Estimated by a model fitted to DFT

Nb₂Se₃(101̄) on a SrZn₂P₂(0001) substrate; ML-predicted r²SCAN+rVV10 (remark: this method failed a lab check: work of separation); work of separation 0.5 J/m²